Machine-learning estimates, not calculations

Q: What does ML-estimated r2SCAN+rVV10 give for a rhombohedral Sb2Te3(0001)/rhombohedral CdCN2(01-12) stack?
A: The separation work is 0.37 J m-2.

Task: estimate the ML-estimated r2SCAN+rVV10 result for a tetragonal FePt(001)/hexagonal Nb2GaC(0001) stack.
Answer: separation work 5.75 J m-2

Q: What does ML-estimated r2SCAN+rVV10 give for a cubic TiIr3(111)/wurtzite-derived Zn2PN3(100) stack (remark: this method failed a lab check: work of separation)?
A: The separation work is 2.32 J m-2.

Q: What does ML-estimated r2SCAN+rVV10 give for a cubic FeCo(110)/orthorhombic InGaN2(100) [wurtzite (11-20)] stack (remark: this method failed a lab check: work of separation)?
A: The separation work is 2.74 J m-2.

Q: What does ML-estimated r2SCAN+rVV10 give for the TaSi2(10−11)–Al3Sc(111) interface (remark: this method has passed no lab check, and failed one on pairs that react)?
A: The ideal work of separation (W_sep) is 2.81 J m-2.

Q: What does ML-estimated r2SCAN+rVV10 give for P63/mmc PdTe(10-10) on P4/nmm NdOCl(001) (remark: this method failed a lab check: work of separation)?
A: The separation work is 0.22 J m-2.

Q: What does ML-estimated r2SCAN+rVV10 give for a rhombohedral PdCoO2(0001)/orthorhombic SiSe2(100) stack (remark: this method failed a lab check: work of separation)?
A: The separation work is 2.01 J m-2.

Q: What does ML-estimated r2SCAN+rVV10 give for an orthorhombic Y3Ge5(010)/MAX-phase Zr2InN(0001) stack?
A: The separation work is 2.98 J m-2.